Surrogate-model predictions

Cu3Al(001) on an AgCd2GaS4(010) substrate was studied in estimated r2SCAN+rVV10 (remark: this method failed a lab check: work of separation), where its work of separation per unit area equals 1.2 J/m^2.
Au(001)/W-terminated W2B(001) was studied in estimated r2SCAN+rVV10 (remark: this method has passed no lab check, and failed one on pairs that react), where its interface separation energy equals 4 J/m^2.
P4/mbm Hf3Ge2(100) on P63/mmc Ti(0001) was studied in estimated r2SCAN+rVV10, where its work of separation per unit area equals 3.9 J/m^2.
Within estimated r2SCAN+rVV10, Pt(111) on a Fe3Al2Si4(010) substrate is found to have a work of separation per unit area of 4.4 J/m^2.
Within estimated r2SCAN+rVV10, Ag(111) on a SrCuAs(11-20) substrate (remark: this method failed a lab check: work of separation) is found to have a work of separation per unit area of 1.4 J/m^2.
Pm-3m NdHg(110) on P63/mmc Mg(0001) was studied in estimated r2SCAN+rVV10, where its work of separation per unit area equals 1.5 J/m^2.
Within estimated r2SCAN+rVV10, Zr(10-10) on an Al(110) substrate is found to have a work of separation per unit area of 3.3 J/m^2.
Within estimated r2SCAN+rVV10, C2/m TaSb2(20-1) on Pnma Co2Si(100) is found to have a work of separation per unit area of 3.3 J/m^2.
Within estimated r2SCAN+rVV10, Zr2InN(0001) on a Ti2C(111) substrate is found to have a work of separation per unit area of 4.5 J/m^2.
Within estimated r2SCAN+rVV10, MgSc2S4(110) on a GeSe(001) substrate is found to have a work of separation per unit area of 0.5 J/m^2.
Within estimated r2SCAN+rVV10, P-31c Ti6O(0001) on Fm-3m Rh(100) is found to have a work of separation per unit area of 6.6 J/m^2.
Fm-3m NaF(100) on Fm-3m SrO(100) was studied in estimated r2SCAN+rVV10, where its work of separation per unit area equals 0.4 J/m^2.
Within estimated r2SCAN+rVV10, P63/mmc MoS2(0001) on I41/amd ScVO4(101) is found to have a work of separation per unit area of 0.4 J/m^2.
Within estimated r2SCAN+rVV10, ErAs(100) on a Sr(10-11) substrate is found to have a work of separation per unit area of 1.2 J/m^2.
YIr2(111) on a LaSn3(110) substrate was studied in estimated r2SCAN+rVV10, where its work of separation per unit area equals 3.3 J/m^2.
ZrTe(11-20) on a MoSi2(110) substrate was studied in estimated r2SCAN+rVV10, where its work of separation per unit area equals 2.2 J/m^2.
Within estimated r2SCAN+rVV10, Fm-3m Ni(100) on F-43m InSb(110) (remark: this method failed a lab check: work of separation) is found to have a work of separation per unit area of 2.4 J/m^2.
Within estimated r2SCAN+rVV10, Co2AlSi2(0001) on a Mo2N(101) substrate is found to have a work of separation per unit area of 4.5 J/m^2.
TiN(100) on a Co2Si(001) substrate was studied in estimated r2SCAN+rVV10, where its work of separation per unit area equals 2.4 J/m^2.
ZnCN2(110) on a CaMoO4(112) substrate was studied in estimated r2SCAN+rVV10, where its work of separation per unit area equals 0.6 J/m^2.
Within estimated r2SCAN+rVV10, Pm-3m TbZn(110) on F-43m GaSb(110) (remark: this method failed a lab check: work of separation) is found to have a work of separation per unit area of 1.7 J/m^2.
Within estimated r2SCAN+rVV10, Ta(110) on TaN(10−11) (ε-TaN structure) (remark: this method has passed no lab check, and failed one on pairs that react) is found to have an interface separation energy of 4.4 J/m^2.
K(100) on a Sr3Sn2O7(100) substrate was studied in estimated r2SCAN+rVV10 (remark: this method failed a lab check: work of separation), where its work of separation per unit area equals 0.3 J/m^2.
Within estimated r2SCAN+rVV10, BeO(10-10) on a PbF4(001) substrate is found to have a work of separation per unit area of 0.8 J/m^2.
PtSi(100) on a Rh(111) substrate was studied in estimated r2SCAN+rVV10, where its work of separation per unit area equals 4.1 J/m^2.
Within estimated r2SCAN+rVV10, Pt3Sn(111)/W2B(101) (remark: this method has passed no lab check, and failed one on pairs that react) is found to have an interface separation energy of 4.2 J/m^2.
LaZn5(10-10) on a ZrRu(100) substrate was studied in estimated r2SCAN+rVV10, where its work of separation per unit area equals 3.9 J/m^2.
Within estimated r2SCAN+rVV10, AgLaOS(001) on a BaPbO3(100) substrate is found to have a work of separation per unit area of 1 J/m^2.
P-3m1 MgBe2N2(0001) on Pna21 CdP2(110) was studied in estimated r2SCAN+rVV10, where its work of separation per unit area equals 0.5 J/m^2.
Within estimated r2SCAN+rVV10, Pt(001)/NbC(001) (remark: this method has passed no lab check, and failed one on pairs that react) is found to have an interface separation energy of 3.5 J/m^2.
Within estimated r2SCAN+rVV10, P63/mmc Ti2AlN(0001) on P-31m Ta2N(10-10) is found to have a work of separation per unit area of 4.4 J/m^2.
ScRh3(100) on a CoSi2(111) substrate was studied in estimated r2SCAN+rVV10, where its work of separation per unit area equals 4.6 J/m^2.